Machine-learning estimates, not calculations

| compound | theory | remark | result |
|---|---|---|---|
| P213 RuSi(110) on Pm-3m TlBr(110) | ML-predicted r2SCAN+rVV10 | - | work of interfacial separation 0.81 J/m2 |
| MgRh2O4(100) (Fd-3m) on top of BaSnO3(100) (Pm-3m) | ML-predicted r2SCAN+rVV10 | - | work of interfacial separation 2.21 J/m2 |
| CaSnO3(001) (Pnma) on top of CdCN2(11-20) (R-3m) | ML-predicted r2SCAN+rVV10 | - | work of interfacial separation 1.33 J/m2 |
| Sc2C(01-11) (P-3m1) on top of V3Si(100) (Pm-3n) | ML-predicted r2SCAN+rVV10 | - | work of interfacial separation 3.13 J/m2 |
| Ti8C5(01-12) (R-3m) on top of NdCd(100) (Pm-3m) | ML-predicted r2SCAN+rVV10 | - | work of interfacial separation 2.19 J/m2 |
| SrTiO3(100) (Pm-3m) on top of K2Pt(111) (Fm-3m) | ML-predicted r2SCAN+rVV10 | - | work of interfacial separation 0.66 J/m2 |
| V3B2(201) (P4/mbm) on top of ScAl3(100) (Pm-3m) | ML-predicted r2SCAN+rVV10 | - | work of interfacial separation 3.73 J/m2 |
| Ca(111) bonded to HfGeO4(112) | ML-predicted r2SCAN+rVV10 | this method failed a lab check: a work of adhesion's change between two substrates | work of separation (WoS) 2.65 J/m2 |
| YGe(010) (Cmcm) on top of Pd(110) (Fm-3m) | ML-predicted r2SCAN+rVV10 | - | work of interfacial separation 4.3 J/m2 |
| LaZn(110) (Pm-3m) on top of MoS2(0001) (P6_3/mmc) | ML-predicted r2SCAN+rVV10 | this method failed a lab check: work of separation | work of interfacial separation 1.08 J/m2 |
| MgI2(0001) (P-3m1) on top of BiVO4(010) (C2/c) | ML-predicted r2SCAN+rVV10 | - | work of interfacial separation 0.25 J/m2 |
| P4/mmm BaNb4O6(001) on Fm-3m AgBr(100) | ML-predicted r2SCAN+rVV10 | this method failed a lab check: work of separation | work of interfacial separation 0.96 J/m2 |
| TiAl3(112) (I4/mmm) on top of PrMg2(110) (Fd-3m) | ML-predicted r2SCAN+rVV10 | - | work of interfacial separation 2.2 J/m2 |
| TiB(101) (Pnma) on top of ScSe(100) (Fm-3m) | ML-predicted r2SCAN+rVV10 | - | work of interfacial separation 2.39 J/m2 |
| Fm-3m HgPo(110) on Pnma MoGe2(001) | ML-predicted r2SCAN+rVV10 | - | work of interfacial separation 2.07 J/m2 |
| AcH2(111) (Fm-3m) on top of Nb5Te4(100) (I4/m) | ML-predicted r2SCAN+rVV10 | - | work of interfacial separation 0.62 J/m2 |